Approximate values from a learned model.

| crystal | theory | remark | EWF [eV] |
|---|---|---|---|
| HfO2/crystalline Ni3W interface, interfacial oxygen 4.5 nm⁻² | ML-r²SCAN | a learned potential made the glass; this method failed a lab check | 4.76 |